Calculated results with some random noise added

crystal; symmetry; system; functional; result
HfO2; Pca21; Al substituting for Hf in the first coordination shell of N at a site normally held by O; approximate HSE06; neutral binding energy 1.32 eV
4H-SiC; P63mc; nearest-neighbor pair of a missing carbon atom and a Ge_Si substitution; approximate HSE06; depth of the -1/-2 level below the CBM 0.5 eV
β-Ga2O3; -; one Be atom in place of a host Ga atom with the S_O substitutional defect as its nearest neighbour; approximate HSE06; binding energy (positive if they attract) (between neutral defects) 0.79 eV